Rough figures, taken from calculations and perturbed at random

Crystal	Space group	Case	Functional	Remark	Result
m-ZrO2	-	substitutional Ti on the Zr site adjacent to a single C atom replacing O	approximate HSE06	the host may rearrange around C_O–Ti_Zr(+6); C_O–Ti_Zr(+6) may not be converged	thermodynamic charge transition level (+6/+4) from the valence band 2.43 eV
HfO2	Pca21	complex of the Ta_Hf substitutional defect and a single N atom replacing O at nearest-neighbour separation	approximate HSE06	-	+1/0 level relative to the VBM 2.11 eV
α-Al2O3	-	Zn on Al's site next to interstitial Cu	approximate HSE06	Zn_Al–Cu_i can rearrange into a lower defect	transition level above valence band (+1/0) 3.53 eV
wurtzite AlN	-	Be replacing an Al atom next to a Li atom occupying an Al site	approximate HSE06	-	transition level above valence band (+1/0) 0.75 eV